## monolayer GeS on Ag(100)
ML-r²SCAN+rVV10 with HSE06 band edges results
remark: this method failed a lab check
electron barrier: 0.78 eV

## 1L α-In2Se3 (tetrahedral In down) supported on Ru (0001)
ML-r²SCAN+rVV10 with HSE06 band edges results
remark: this method failed a lab check
electron barrier: 0.15 eV

## 1L ZrNCl supported on WSi2 (110)
ML-r²SCAN+rVV10 with HSE06 band edges results
remark: this method failed a lab check
electron barrier: 0.14 eV

## 1L Bi2Te3 supported on In (101)
ML-r²SCAN+rVV10 with HSE06 band edges results
remark: this method failed a lab check
electron barrier: -0.78 eV

## monolayer phosphorene on Ti(10-11)
ML-r²SCAN+rVV10 with HSE06 band edges results
remark: this method failed a lab check
electron barrier: 0.94 eV

## monolayer Bi2Te3 on Ta2Se
ML-r²SCAN+rVV10 with HSE06 band edges results
remark: this method failed a lab check
electron barrier: -0.73 eV

## 1L WS2 supported on Ag (110)
ML-r²SCAN+rVV10 with HSE06 band edges results
remark: this method failed a lab check
electron barrier: 0.39 eV

## 1L WSSe (S side down) supported on Cu (111)
ML-r²SCAN+rVV10 with HSE06 band edges results
remark: this method failed a lab check
electron barrier: 0.43 eV

## 1L α-In2Se3 (octahedral In down) supported on Ru (0001)
ML-r²SCAN+rVV10 with HSE06 band edges results
remark: this method failed a lab check
electron barrier: -0.34 eV

## 1L MoSSe (Se side down) supported on Mg (10-10)
ML-r²SCAN+rVV10 with HSE06 band edges results
remark: this method failed a lab check
electron barrier: 0.55 eV

## monolayer arsenene on Ir(111)
ML-r²SCAN+rVV10 with HSE06 band edges results
remark: this method failed a lab check
electron barrier: 0.90 eV

## 1L GaTe supported on Ni (110)
ML-r²SCAN+rVV10 with HSE06 band edges results
remark: this method failed a lab check
electron barrier: 0.71 eV

## 1L MoSi2N4 supported on NiTe2
ML-r²SCAN+rVV10 with HSE06 band edges results
remark: this method failed a lab check
electron barrier: 0.95 eV

## 1L GeS supported on VS2
ML-r²SCAN+rVV10 with HSE06 band edges results
remark: this method failed a lab check
electron barrier: 2.09 eV

## monolayer MoSe2 on Pt3Sn(111)
ML-r²SCAN+rVV10 with HSE06 band edges results
remark: this method failed a lab check
electron barrier: 0.82 eV

## 1L GaS supported on VN (100)
ML-r²SCAN+rVV10 with HSE06 band edges results
remark: this method failed a lab check
electron barrier: 0.40 eV

## 1L MoSSe (S side down) supported on HfSiS
ML-r²SCAN+rVV10 with HSE06 band edges results
remark: this method failed a lab check
electron barrier: 0.48 eV

## monolayer MoS2 on ZrSiS
ML-r²SCAN+rVV10 with HSE06 band edges results
remark: this method failed a lab check
electron barrier: 0.74 eV

## 1L BiOBr supported on Cd (10-10)
ML-r²SCAN+rVV10 with HSE06 band edges results
remark: this method failed a lab check
electron barrier: -0.39 eV

## 1L Bi2Te3 supported on NiAl (110)
ML-r²SCAN+rVV10 with HSE06 band edges results
remark: this method failed a lab check
electron barrier: -0.73 eV

## 1L WSi2N4 supported on Au (111)
ML-r²SCAN+rVV10 with HSE06 band edges results
remark: this method failed a lab check
electron barrier: 1.56 eV

## 1L SnS2 supported on Cd (10-10)
ML-r²SCAN+rVV10 with HSE06 band edges results
remark: this method failed a lab check
electron barrier: 0.14 eV

## 1L GeSe supported on RhTe2
ML-r²SCAN+rVV10 with HSE06 band edges results
remark: this method failed a lab check
electron barrier: 1.54 eV

## monolayer MoS2 on Td-WTe2
ML-r²SCAN+rVV10 with HSE06 band edges results
remark: this method failed a lab check
electron barrier: 0.52 eV

## 1L WSSe (S side down) supported on Ag (110)
ML-r²SCAN+rVV10 with HSE06 band edges results
remark: this method failed a lab check
electron barrier: 0.29 eV

## 1L Sb2Te3 supported on Nb (100)
ML-r²SCAN+rVV10 with HSE06 band edges results
remark: this method failed a lab check
electron barrier: -0.05 eV

## 1L ZrSe2 supported on NbN (100)
ML-r²SCAN+rVV10 with HSE06 band edges results
remark: this method failed a lab check
electron barrier: 0.21 eV

## 1L SnSe supported on Sn (101)
ML-r²SCAN+rVV10 with HSE06 band edges results
remark: this method failed a lab check
electron barrier: 0.74 eV

## 1L GeS supported on Ru (10-11)
ML-r²SCAN+rVV10 with HSE06 band edges results
remark: this method failed a lab check
electron barrier: 0.79 eV

## 1L PtSe2 supported on Sc (0001)
ML-r²SCAN+rVV10 with HSE06 band edges results
remark: this method failed a lab check
electron barrier: 1.38 eV

## 1L ZrNCl supported on VSe2
ML-r²SCAN+rVV10 with HSE06 band edges results
remark: this method failed a lab check
electron barrier: 0.60 eV

## 1L HfSe2 supported on TaN (100)
ML-r²SCAN+rVV10 with HSE06 band edges results
remark: this method failed a lab check
electron barrier: 0.16 eV